crystal  space group  case  method  result
Al3In3Cu4Pd2  P4/mmm  -  ML-r²SCAN  wavelength of the reflectance dip 590 nm
K$_2$SrCo$_3$F$_{12}$  P$\bar{1}$  -  ML-r²SCAN+U shifted to the HSE06 gap  direct contribution to the absorption coefficient at 589 nm 0.1 per μm
SrSn$_{15}$Ir$_{14}$O$_{37}$  P1  -  ML-r²SCAN  predicted minimum direct band gap 1.01 eV
Ba2NiAs2  C2/m  -  ML-r²SCAN+rVV10  interband imaginary permittivity ε″ at 3 eV 6.60
Cs$_2$PdLaF$_6$  C2/m  -  ML-r²SCAN shifted to the HSE06 gap  η$_{max}$ of an ideal 0.5 μm thick solar cell (direct transitions only) 1.2 %
Ag2In2Te3Se  C2  -  ML-r²SCAN and r²SCAN+rVV10  highest LO frequency of the IR-active modes 203 cm^-1
YScTe$_3$  R3m  -  ML-r²SCAN+rVV10 and r²SCAN  abs(d$_h$) 8.68 pC/N
Mg$_9$In$_2$GaIr$_3$  P4/mmm  -  ML-r²SCAN  ratio of absorption cross-section to particle volume for a small sphere suspended in water at wavelengths of 400 to 700 nm 19.3 μm²/μm³
Zr$_2$IrCu$_3$  P4mm  -  ML-r²SCAN  interband imaginary permittivity ε″ at 1.5 eV 17.5
Ba$_2$SrFe$_2$O$_6$  I4/mmm  evaluated at temperature T = 300 K  ML-r²SCAN  phononic part of the thermal conductivity 5.6 W/mK
Tb5Si4B6Pd4Pt6  Pm  -  ML-r²SCAN  cell volume per atom 15.1 Å3/atom
ScCr  Pm$\bar{3}$m  -  ML-r²SCAN  F$_{vib}$(100 K) 26.3 meV atom⁻¹